Predictions of a model fitted to DFT (not simulated directly).

| Crystal | Symmetry | Theory | E_form [eV per atom] |
|---|---|---|---|
| Ir7FeSb24S48 | P-1 | ML-r²SCAN+rVV10 | -0.3 |
| Ir2Cu2Zn3 | Ibam | ML-DFT-r2SCAN | -0.1 |
| YB3O6 | Cc | ML-DFT-HSE06 | -2.8 |
| MoNi4P | P2_1/m | ML-DFT-r2SCAN | -0.3 |
| Li2Pd3Ni3 | P4/nmm | ML-DFT-r2SCAN | -0.1 |
| SrLaAg5Au | C2/m | ML-DFT-r2SCAN | -0.3 |
| YNiTlH6 | Pmmm | ML-DFT-r2SCAN | -0.3 |
| La2Ni3As4 | P-4m2 | ML-r²SCAN+rVV10 | -1.0 |